tetragonal Ni3 O4 Ti1 [I-42m] was studied in ML-PBEsol, where its magnetic moment per atom equals 0.01 Bohr magnetons per atom. Within ML-r2SCAN, CdOsF6 [R-3] is found to have an effective hole mass for density of states calculations of 13 m0.